monoclinic BaFe2Si2O7 [C2/c, no. 15], (001) slab, from the bulk band edges | ML-DFT-HSE06 | EA 1.21 eV